Approximate values from a learned model for real and hypothetical materials (not simulated directly)

When melt-quenched amorphous GeSbTe (atomic ratio Ge:Sb:Te = 25:55:20) is calculated with ML-r²SCAN+rVV10 (remark: a learned potential made the glass), the formation energy E_f is 0.1 eV/atom.